Compound, System, Method, Solution energy relative to the elemental solute [eV]
Au, dilute Mn dopant, ML-r²SCAN, -0.88